A fitted model's guesses for known or invented materials:

ML-r2SCAN with HSE06 band edges run on Pt2Te3 on AlN(000-1) (remark: this method failed a lab check) finished: Schottky barrier height for electrons = 3.8 eV
ML-DFT-r2SCAN run on tetragonal PrCuAl3 [I4mm, no. 107] finished: formation energy = -0.5 eV per atom
ML-DFT-r2SCAN run on trigonal RbK2ScV2O8 [P-3m1, no. 164] finished: ε∞ (r2SCAN) = 3.3
ML-r2SCAN+rVV10 run on BiOCl(001)/Pb(001) interface (remark: this method failed a lab check) finished: separation work = 0.3 J m-2
ML-DFT-HSE06 run on monoclinic La2Sn2O7 [C2/m, no. 12], Sn-site N (remark: further charges may be stable) finished: donor level (+1/0) above Ev = 2.4 eV
ML-DFT-r2SCAN run on cubic Cu [Fm-3m, no. 225], isolated Ru impurity finished: solution enthalpy referenced to the pure solute element = 1.1 eV
ML-r2SCAN+rVV10 with HSE06 band edges run on monolayer MoSSe (Se side down) on ZrSiS (remark: this method failed a lab check) finished: Schottky barrier height for electrons = 1.2 eV
ML-r2SCAN+rVV10 run on melt-quenched amorphous In–Ga (61 at.% In and 39 at.% Ga) (remark: a learned potential made the glass) finished: Young modulus = 43 GPa
ML-DD-RSH-CAM run on cubic ZnP2N4 [Fd-3m, no. 227] finished: estimated energy gap = 5.4 eV
ML-DFT-r2SCAN run on Al5InAg9P9 [P21/c] finished: ε∞ (r2SCAN) = 12
ML-DFT-r2SCAN run on triclinic Sr5OS4 [P-1, no. 2] finished: CBM effective mass = 0.5 mₑ
ML-r2SCAN with hybrid band edges run on a-Ti0.9Y0.1O1.95/GaN gate stack (remark: a learned potential made the glass; this method failed a lab check) finished: electron tunneling barrier = 0.7 eV
ML-DFT-r2SCAN run on monoclinic K2ZrSnTe4 [P2/c, no. 13] finished: isotropic average of the lattice thermal conductivity tensor at 300 K without isotopic disorder (phonon Boltzmann equation, r2SCAN meta-GGA) = 0.8 W/(m K)
ML-r2SCAN+U run on orthorhombic Li2CoSi2O6 [Fdd2, no. 43] finished: B0 = 78 GPa
ML-DFT-r2SCAN run on orthorhombic BaGe4N6 [Cmcm, no. 63] finished: CBM effective mass = 0.28 mₑ
ML-r2SCAN+rVV10 run on MgZn2As2 [R-3m] finished: B0 = 72 GPa
ML-r2SCAN with HSE06's shift run on amorphous W67La20Y13 oxynitride with 32% N (remark: a learned potential made the glass; this method failed a lab check) finished: estimated optical gap E_opt from Tauc extrapolation = 3.4 eV
ML-rev-vdW-DF2 run on monoclinic SrCaGa2Si2N6 [P2_1/m, no. 11] finished: formation energy = -1.1 eV per atom
ML-r2SCAN+rVV10 with HSE06 band edges run on orthorhombic ordered Cd0.2Zn0.8S [Imm2, no. 44], Cd-site Co, in the growth that favours it most (remark: further charges may be stable) finished: formation energy with the Fermi level at midgap = 0.0 eV
an ML model of a dielectric-dependent hybrid+SOC run on β-Al1.5In0.5O3/β-Al1.5Ga0.5O3 heterostructure on β-In0.5Y1.5O3(001) (remark: this method failed a lab check) finished: barrier height for holes going from β-Al1.5In0.5O3 to β-Al1.5Ga0.5O3 = 0.0 eV
ML-r2SCAN+rVV10 run on Na2HgO2(001) [I4/mmm]/Ba2ZnN2(110) [I4/mmm] interface (remark: this method failed a lab check) finished: ideal work of separation (W_sep) = 0.6 J m-2
ML-DFT-r2SCAN run on Sb(TeO3)F [P21/m] finished: estimated energy gap = 3.6 eV
ML-r2SCAN+U on a learned potential's paths run on orthorhombic VO2 [Pnma, no. 62], O diffusion via vacancies, ion charge: -2, path: the easiest finished: diffusion barrier = 0.4 eV
ML-r2SCAN+rVV10 with HSE06 band edges run on V3B2(100) [P4/mbm]/HfO2(11-1) [P2_1/c] (remark: this method failed a lab check) finished: Schottky barrier height for electrons = 1.4 eV
ML-DFT-PBEsol run on tetragonal Mg4MnNb3Pd19Au [P4/mmm, no. 123] finished: ρ(300 K) = 21 uOhm cm
ML-DFT-r2SCAN run on monoclinic LaSc3O6 [Pc, no. 7], at 300 K finished: lattice thermal conductivity κl in the absence of isotopic disorder = 2.9 W/(m K)
ML-r2SCAN+rVV10 run on rhombohedral Li2CaB6Te2 [R3m, no. 160] finished: formation energy = -0.6 eV per atom
ML-r2SCAN+rVV10 run on bilayer LiNH3I (remark: this method failed a lab check) finished: work of adhesion (Wad) = 0.27 J m-2
ML-DFT-r2SCAN run on orthorhombic ZnPuO4 [Cmmm, no. 65] finished: CBM effective mass = 3 mₑ
ML-DFT-r2SCAN run on tetragonal V2RuPd3Sb4 [P-4m2, no. 115] finished: formation energy = -0.3 eV per atom
ML-DFT-HSE06 run on monoclinic TiPoTeSeO8(101) slab [Cc, no. 9], from the bulk band edges finished: valence band maximum below the vacuum level = 7.4 eV
ML-DFT-r2SCAN run on orthorhombic Zr2Si3 [Fmmm, no. 69], neutral Zr-site vacancy, Zr-rich finished: formation energy E_f = 3.8 eV